{"formula": "Cs2Ca(CO3)2", "sg": "Fdd2", "xc": "ML-r2SCAN", "hole mass [m_e]": 7.6}
{"formula": "CdAu2SiS4", "sg": "I-42d", "xc": "ML-r2SCAN+rVV10", "hole mass [m_e]": 0.94}
{"formula": "NaSn2(AsO4)3", "sg": "R-3c", "xc": "ML-r2SCAN", "hole mass [m_e]": 3.03}
{"formula": "Fr2YAgCl6", "sg": "Fm-3m", "xc": "ML-r2SCAN+rVV10", "hole mass [m_e]": 1.21}